Neural-network predictions

crystal & symmetry & case & functional & remark & result \\
\hline
amorphous B88W12 & - & - & ML-r²SCAN & a learned potential made the glass; the modulus is about 15% above a fully relaxed glass's & Young's modulus 268 GPa \\
Cs22Rb4Ca7H40 & P-1 & - & ML-HSE06 & - & predicted band gap 3.53 eV \\
monoclinic niobium pentoxide & No. 12 & - & ML-r²SCAN & - & static dielectric constant 23.2 \\
monoclinic Al2Ta2O7F2 & No. 12 & - & ML-HSE06 & - & electronic permittivity 3.30 \\
hexagonal V3AlGa2 & No. 187 & - & ML-r²SCAN & - & resistivity at 300 K 37.3 μΩ cm \\
tetragonal Mg8Nb28ZnRh36 & No. 123 & - & ML-r²SCAN & - & plasma frequency 3.65 eV \\
a-Sr0.58Si0.42O1.22N0.14 & - & - & ML-r²SCAN & a learned potential made the glass & formation energy -2.97 eV/atom \\
monoclinic LiNpClF4 & No. 12 & Po substituting for F (Po_F) & ML-r2SCAN with HSE06 band edges & further charges may be stable & transition level above valence band (+1/0) 1.92 eV \\
triclinic Ni21OsO22 & No. 2 & - & ML-r2SCAN+U & - & hole mass 6.3 m_e \\
amorphous Hf75Lu15Zr10 oxynitride with 50% N & - & - & ML-r²SCAN & a learned potential made the glass & static dielectric constant 24.4 \\
amorphous Hf76Al21Zr3 oxide & - & - & ML-r2SCAN with HSE06's shift & a learned potential made the glass; this method failed a lab check & predicted Tauc gap 5.53 eV \\
orthorhombic YBS3 & No. 33 & - & ML-r²SCAN & - & mean lattice thermal conductivity with one isotope of each element at 300 K by the Boltzmann equation in r2SCAN 2.05 W/(m K) \\
TiAl(101) bonded to PtCoO2(01−12) & - & - & ML-r2SCAN+rVV10 & this method failed a lab check & work of separation 3.79 J/m² \\
a-HfO2-ZrO2-Y2O3 (molar ratio 83.1:14.4:2.6) & - & - & ML-r2SCAN+rVV10 & a learned potential made the glass & density 8.76 g/cm³ \\
triclinic Mn2Mo2WO8 & No. 1 & - & ML-r2SCAN+U & - & hole mass 6.9 m_e \\
triclinic C22H10Cl2F4 & No. 2 & - & ML-r2SCAN+rVV10 & - & formation energy -0.16 eV/atom \\